Surrogate-model predictions

ML-predicted r2SCAN gives migration of the W_Si–Vac_Si pair in Si (2- charge state) a migration barrier of 1.98 eV. ML-HSE06 predicts that the Cd_Hf–Mg_Hf complex in m-HfO2 (remark: shallow levels aren't counted) has an ε(0/+) − E_v of 0.49 eV. ML-HSE06 gives the Be_Si–N_O complex in α-quartz SiO2 (remark: shallow levels aren't counted) an ε(+/2+) − E_v of 1.05 eV. estimated r2SCAN gives Mn migration by the vacancy mechanism in Al2O3 (R-3c) (corundum, on Al's site, paired with a vacancy of Al, charge +1) a migration barrier of 2.86 eV. estimated r2SCAN gives diffusion of interstitial Sb in CdTe (1+ charge state) a migration barrier of 0.55 eV. ML-predicted HSE06 predicts that the C_N–Ca_Ga complex in GaN (remark: shallow levels aren't counted) has an ε(2-/-) − E_v of 2.37 eV. ML-predicted HSE06 predicts that O on C's site next to interstitial Cl in 4H-SiC (P63mc) (remark: shallow levels aren't counted) has an ε(+/3+) − E_v of 0.4 eV. ML-HSE06 predicts that the Mg_Ga–N_i complex in β-Ga2O3 (remark: shallow levels aren't counted) has an ε(-/0) − E_v of 2.94 eV.